Estimated by a model fitted to DFT

{"formula": "InGaZnO4", "sg": "P2/m", "case": "H migration by the interstitial mechanism, ordered crystalline, charge -1", "xc": "estimated r²SCAN", "migration barrier [eV]": 0.92}
{"formula": "ordered ferroelectric HfZrO4", "case": "Al_i diffusion, q=+1", "xc": "estimated r²SCAN", "migration barrier [eV]": 1.98}
{"formula": "InGaAs2", "sg": "P-4m2", "case": "Ti migration by the interstitial mechanism, ordered zinc-blende, charge +1", "xc": "surrogate HSE06", "migration barrier [eV]": 1}
{"formula": "TiO2", "sg": "P42/mnm", "case": "Co migration by the interstitial mechanism, rutile, charge +2", "xc": "ML-estimated r²SCAN", "migration barrier [eV]": 0.91}
{"formula": "wurtzite ZnO", "case": "Va_Zn-mediated Ge_Zn diffusion, q=-2", "xc": "ML-estimated r²SCAN", "migration barrier [eV]": 1.33}
{"formula": "cuprite Cu2O", "case": "Ge_i diffusion, q=+2", "xc": "surrogate r²SCAN", "migration barrier [eV]": 0.63}
{"formula": "AlAs", "sg": "F-43m", "case": "Co migration by the interstitial mechanism, zinc-blende, charge +2", "xc": "ML-predicted HSE06", "migration barrier [eV]": 0.75}
{"formula": "rock-salt TaC", "case": "Va_C-mediated Si_C diffusion", "xc": "ML-estimated r²SCAN", "migration barrier [eV]": 4.07}